Estimated by a model fitted to DFT

BeTe(111)B/SrMg2Bi2(0001) interface
functional: ML-r²SCAN+rVV10
work of separation: 0.84 J/m²

ZrS(001)/CoSi2(110) interface
functional: ML-r²SCAN+rVV10
work of separation: 1.89 J/m²

TaN(11-20) (P-6m2)/VRh3(110) interface
functional: ML-r²SCAN+rVV10
work of separation: 4.09 J/m²

R-3c Ni3C(01-12) on Fm-3m Pd(111)
functional: ML-r²SCAN+rVV10
work of separation: 3.95 J/m²

Ti2C(111)/OsP2(001) interface
functional: ML-r²SCAN+rVV10
remark: this method failed a lab check: work of separation
work of separation: 5.38 J/m²

CaCrO4(100)/CdTe(110) interface
functional: ML-r²SCAN+rVV10
work of separation: 0.49 J/m²

Pt3Sn(111)–orthorhombic perovskite-type SrSnO3(001) interface
functional: ML-r²SCAN+rVV10
remark: this method failed a lab check: a work of adhesion's change between two substrates
work of separation: 1.43 J/m²

HgCdTe2(001) [zincblende (100)]/LaBr3(11-20) interface
functional: ML-r²SCAN+rVV10
work of separation: 0.21 J/m²

Cu3Au(110)/YNi2(100) interface
functional: ML-r²SCAN+rVV10
work of separation: 3.39 J/m²

PrMg2(111)/BaCO3(100) interface
functional: ML-r²SCAN+rVV10
remark: this method failed a lab check: work of separation
work of separation: 0.85 J/m²

PdHg(101)/BaAg5(0001) interface
functional: ML-r²SCAN+rVV10
work of separation: 2.14 J/m²

LaRu2(100)/hexagonal La(0001) interface
functional: ML-r²SCAN+rVV10
work of separation: 2.94 J/m²

Fm-3m Ir2P(111) on Pm-3n V3Si(100)
functional: ML-r²SCAN+rVV10
work of separation: 4.8 J/m²

Na2PtO2(011)/ScTaO4(010) interface
functional: ML-r²SCAN+rVV10
work of separation: 1.01 J/m²

P63/mmc Ru(0001) on R-3m GeSb2Te4(0001)
functional: ML-r²SCAN+rVV10
remark: this method failed a lab check: work of separation
work of separation: 1.98 J/m²

Fd-3m LaRu2(110) on P63/mmc Ta2GaC(0001)
functional: ML-r²SCAN+rVV10
work of separation: 4.72 J/m²

Ir(001) on TaN-ended TaN(10−11) (tungsten carbide structure)
functional: ML-r²SCAN+rVV10
remark: this method has passed no lab check, and failed one on pairs that react
work of separation: 4.65 J/m²

Fd-3m PrPt2(110) on Fm-3m HfC(100)
functional: ML-r²SCAN+rVV10
work of separation: 2.58 J/m²

LiH(100)/MnTe(10-10) interface
functional: ML-r²SCAN+rVV10
work of separation: 0.31 J/m²

CdSnP2(101)/cubic CdS(110) interface
functional: ML-r²SCAN+rVV10
work of separation: 0.79 J/m²

V2GaC(0001)/Sr2Nb5O9(001) interface
functional: ML-r²SCAN+rVV10
work of separation: 2.31 J/m²

Al(100)/RbNdSe2(10-11) interface
functional: ML-r²SCAN+rVV10
remark: this method failed a lab check: work of separation
work of separation: 0.48 J/m²

tetragonal GeO2(100)/LiB3O5(100) interface
functional: ML-r²SCAN+rVV10
work of separation: 1 J/m²

LuPd(100)/ZrSi2(001) interface
functional: ML-r²SCAN+rVV10
work of separation: 3.01 J/m²

LiGa(100)/SrAgP(10-10) interface
functional: ML-r²SCAN+rVV10
remark: this method failed a lab check: work of separation
work of separation: 0.98 J/m²

P4/nmm ZrSiSe(001) on Pnma NdRhO3(100)
functional: ML-r²SCAN+rVV10
remark: this method failed a lab check: work of separation
work of separation: 0.82 J/m²

Im-3m Mo(110) on P42/mnm MnF2(100)
functional: ML-r²SCAN+rVV10
remark: this method failed a lab check: work of separation
work of separation: 1.55 J/m²

I4/mmm Hf3Te2(001) on Fm-3m Ir(110)
functional: ML-r²SCAN+rVV10
work of separation: 1.77 J/m²

Ti5Si3(10-10)/t-HfO2(100) interface
functional: ML-r²SCAN+rVV10
remark: this method failed a lab check: work of separation
work of separation: 2.89 J/m²

AlInAs2(100) [zincblende (110)]/Si2CN4(100) interface
functional: ML-r²SCAN+rVV10
work of separation: 1.16 J/m²

Bi(0001)–fluorite-type ThO2(110) interface
functional: ML-r²SCAN+rVV10
remark: this method failed a lab check: a work of adhesion's change between two substrates
work of separation: 0.52 J/m²

Fm-3m TaN(100) on Cmcm SnSe(010)
functional: ML-r²SCAN+rVV10
remark: this method failed a lab check: work of separation
work of separation: 1.39 J/m²